Predictions of a model fitted to DFT for real and hypothetical materials (not first-principles results)

ML-r2SCAN+rVV10 gives a-(B2O3)0.571(TiO2)0.252(Al2O3)0.109(BaO)0.067 (remark: a learned potential made the glass) a Young's modulus (Y) of 48.2 GPa.
ML-r2SCAN+rVV10 gives a-Zr13Te17Se26S44 (at.%) (remark: a learned potential made the glass) a Young's modulus (Y) of 20.4 GPa.